Q: What does ML-r2SCAN+rVV10 with HSE06 band edges give for I4/mmm TiH2(101) on Fm-3m NaCl(100) (remark: this method failed a lab check)?
A: The electron injection barrier is 2.3 eV.

Q: What does an ML model of a learned potential give for germanium-antimony-sulfur glass (29 at.% Ge, 17 at.% Sb and 54 at.% S)?
A: The density (d) is 3.6 g/cm³.

Q: What does ML-r2SCAN with HSE06 band edges give for a substitutional Al impurity at the Sn site (Al_Sn) in Ag2MgSnS4 (#82) (optimal growth conditions for forming the defect) (remark: further charges may be stable)?
A: The formation energy with the Fermi level at midgap is 0.4 eV.

Task: estimate the ML-r²SCAN result for Ni3Ta on amorphous Al2O3 (remark: a learned potential made the glass).
Answer: rigid work of separation 1.8 J/m2